Crystal & Symmetry & Method & ΔH_f [eV/atom] \\
\hline
strontium molybdate & P2/c & ML-r2SCAN+U+rVV10 & -2.66 \\